{"formula": "Ba3Sr3AuN2", "sg": "I-4m2", "xc": "ML-r2SCAN+rVV10", "bulk modulus [GPa]": 27.4}
{"formula": "Bi5Si", "sg": "#12", "xc": "ML-LDA", "bulk modulus [GPa]": 45.6}
{"formula": "Be2WO5", "sg": "#19", "xc": "ML-r2SCAN+U", "bulk modulus [GPa]": 132}
{"formula": "SrLaAgS3", "sg": "#12", "xc": "ML-r2SCAN+rVV10", "bulk modulus [GPa]": 61}
{"formula": "BeSi3As2", "sg": "#36", "xc": "ML-r2SCAN", "bulk modulus [GPa]": 83}
{"formula": "Cs2ScCuP2", "sg": "#115", "xc": "ML-r2SCAN+rVV10", "bulk modulus [GPa]": 32.4}
{"formula": "BiCu3Co4O12", "sg": "#176", "xc": "ML-r2SCAN+U", "bulk modulus [GPa]": 216}
{"formula": "Mg2Ir3Al9", "sg": "#63", "xc": "ML-r2SCAN", "bulk modulus [GPa]": 133}
{"formula": "Li2Co3NbO8", "sg": "#212", "xc": "ML-r2SCAN+rVV10", "bulk modulus [GPa]": 163}
{"formula": "SrNiPdAs2", "sg": "#139", "xc": "ML-r2SCAN", "bulk modulus [GPa]": 91}
{"formula": "NiTi11O24", "sg": "#51", "xc": "ML-r2SCAN+U", "bulk modulus [GPa]": 230}
{"formula": "Y3Zr3Mo2C8", "sg": "#2", "xc": "ML-r2SCAN", "bulk modulus [GPa]": 190}
{"formula": "CuDy2O4", "sg": "#2", "xc": "ML-r2SCAN+U", "bulk modulus [GPa]": 147}
{"formula": "Sc5In2P2", "sg": "#64", "xc": "ML-r2SCAN", "bulk modulus [GPa]": 79}
{"formula": "Cs2Be2O3", "sg": "P21/c", "xc": "ML-r2SCAN+rVV10", "bulk modulus [GPa]": 41.9}
{"formula": "Li4PtGaO6", "sg": "#5", "xc": "ML-PBEsol", "bulk modulus [GPa]": 114}
{"formula": "Sr3Hf3MgZn3Ge7", "sg": "P3m1", "xc": "ML-r2SCAN", "bulk modulus [GPa]": 73}
{"formula": "Sc4CoBi", "sg": "#15", "xc": "ML-PBEsol", "bulk modulus [GPa]": 66}
{"formula": "Mn2TiS6", "sg": "C2/m", "xc": "ML-r2SCAN+rVV10", "bulk modulus [GPa]": 37.0}
{"formula": "YRuAl", "sg": "P-62m", "xc": "ML-r2SCAN", "bulk modulus [GPa]": 116}
{"formula": "Li3Pd2H4", "sg": "#139", "xc": "ML-r2SCAN", "bulk modulus [GPa]": 74}
{"formula": "AgNiSe2", "sg": "#194", "xc": "ML-r2SCAN", "bulk modulus [GPa]": 76}
{"formula": "LaGe6W11Au", "sg": "#25", "xc": "ML-r2SCAN+rVV10", "bulk modulus [GPa]": 206}
{"formula": "Nb3C2N", "sg": "#164", "xc": "ML-r2SCAN+rVV10", "bulk modulus [GPa]": 318}